Neural-network predictions for known or invented materials (not calculations)

amorphous As54Mg46 oxide was studied in ML-r2SCAN (remark: a learned potential made the glass), where its estimated gap with tail states equals 3.44 eV. the InP/MgS0.5Te0.5 heterojunction, coherently strained to (001)-oriented InP was studied in ML-HSE06 with spin–orbit coupling (remark: this method failed a lab check), where its electron barrier from the first layer into the second equals 1.04 eV.